amorphous Ti34S51Se15 by ML-r2SCAN with HSE06's shift (remark: a learned potential made the glass; this method failed a lab check) => predicted Tauc gap 2.0 eV
a-BiInSe (atomic ratio Bi:In:Se = 39:36:25) by ML-r2SCAN with HSE06's shift (remark: a learned potential made the glass; this method failed a lab check) => predicted Tauc gap 0.5 eV
a-SnGeSbSe (atomic ratio Sn:Ge:Sb:Se = 17:20:8:55) by ML-r2SCAN with HSE06's shift (remark: a learned potential made the glass; this method failed a lab check) => predicted Tauc gap 1.0 eV
a-Si$_{23.9}$B$_{9.3}$Ge$_{5.4}$O$_{39.3}$N$_{22.1}$ by ML-r2SCAN with HSE06's shift (remark: a learned potential made the glass; this method failed a lab check) => predicted Tauc gap 4.8 eV
amorphous B71P21O8 oxide by ML-r2SCAN with HSE06's shift (remark: a learned potential made the glass; this method failed a lab check) => predicted Tauc gap 7.7 eV
a-GeAsTe (atomic ratio Ge:As:Te = 15:22:63) by ML-r2SCAN with HSE06's shift (remark: a learned potential made the glass; this method failed a lab check) => predicted Tauc gap 0.7 eV
amorphous Al69Bi18Si13 oxynitride with 34% N by ML-r2SCAN with HSE06's shift (remark: a learned potential made the glass; this method failed a lab check) => predicted Tauc gap 3.7 eV
a-Si$_{20.5}$Al$_{9.1}$B$_{6.9}$O$_{60.3}$N$_{3.2}$ by ML-r2SCAN with HSE06's shift (remark: a learned potential made the glass; this method failed a lab check) => predicted Tauc gap 6.6 eV
a-SrSbSe (atomic ratio Sr:Sb:Se = 25:66:9) by ML-r2SCAN with HSE06's shift (remark: a learned potential made the glass; this method failed a lab check) => predicted Tauc gap 0.9 eV
a-Ba$_{19}$Zr$_{12.3}$Si$_{8.3}$O$_{60.3}$ by ML-r2SCAN with HSE06's shift (remark: a learned potential made the glass; this method failed a lab check) => predicted Tauc gap 5.3 eV
a-Ta$_{24.81}$Y$_{4.19}$Ti$_{0.9}$O$_{70.1}$ by ML-r2SCAN with HSE06's shift (remark: a learned potential made the glass; this method failed a lab check) => predicted Tauc gap 4.7 eV
a-GeTeSe (atomic ratio Ge:Te:Se = 34:6:60) by ML-r2SCAN with HSE06's shift (remark: a learned potential made the glass; this method failed a lab check) => predicted Tauc gap 1.3 eV
a-Si$_{18.2}$Ge$_{9.4}$P$_{4.9}$O$_{67.5}$ by ML-r2SCAN with HSE06's shift (remark: a learned potential made the glass; this method failed a lab check) => predicted Tauc gap 5.8 eV
a-Pb$_{31.3}$Sr$_{6.5}$Al$_{4.7}$Zr$_{4.2}$O$_{53.3}$ by ML-r2SCAN with HSE06's shift (remark: a learned potential made the glass; this method failed a lab check) => predicted Tauc gap 2.7 eV
amorphous Y55Ta24Hf15Sr6 oxide by ML-r2SCAN with HSE06's shift (remark: a learned potential made the glass; this method failed a lab check) => predicted Tauc gap 5.1 eV
amorphous Ge6Sb9Y81Se4 by ML-r2SCAN with HSE06's shift (remark: a learned potential made the glass; this method failed a lab check) => predicted Tauc gap 2.3 eV
amorphous Sn71Mo15Al14 oxide by ML-r2SCAN with HSE06's shift (remark: a learned potential made the glass; this method failed a lab check) => predicted Tauc gap 3.2 eV
a-GeSiSbSe (atomic ratio Ge:Si:Sb:Se = 19:8:23:50) by ML-r2SCAN with HSE06's shift (remark: a learned potential made the glass; this method failed a lab check) => predicted Tauc gap 1.0 eV
amorphous Ti59Bi30Ag11 oxide by ML-r2SCAN with HSE06's shift (remark: a learned potential made the glass; this method failed a lab check) => predicted Tauc gap 3.6 eV
a-SiAsTe (atomic ratio Si:As:Te = 17:7:76) by ML-r2SCAN with HSE06's shift (remark: a learned potential made the glass; this method failed a lab check) => predicted Tauc gap 0.8 eV
a-Al$_{22.6}$Ti$_{8.8}$La$_{6.9}$O$_{61.8}$ by ML-r2SCAN with HSE06's shift (remark: a learned potential made the glass; this method failed a lab check) => predicted Tauc gap 4.5 eV
a-In$_{28.4}$La$_{11.6}$O$_{60}$ by ML-r2SCAN with HSE06's shift (remark: a learned potential made the glass; this method failed a lab check) => predicted Tauc gap 2.8 eV
amorphous Ge58Te36Se6 by ML-r2SCAN with HSE06's shift (remark: a learned potential made the glass; this method failed a lab check) => predicted Tauc gap 0.4 eV
amorphous Si90Mg10 oxynitride with 37% N by ML-r2SCAN with HSE06's shift (remark: a learned potential made the glass; this method failed a lab check) => predicted Tauc gap 5.4 eV